the Al₀.₁₈₇₅Ga₀.₈₁₂₅As₀.₄₃₇₅P₀.₅₆₂₅–In₀.₄₃₇₅Ga₀.₅₆₂₅As₀.₃₁₂₅P₀.₆₈₇₅ heterointerface on a (110) Cd₀.₄₃₇₅Mg₀.₅₆₂₅S₀.₉₃₇₅Se₀.₀₆₂₅ substrate was studied in ML-HSE06+SOC (remark: this method failed a lab check), where its conduction-band edge of the second layer above that of the first layer equals -0.17 eV.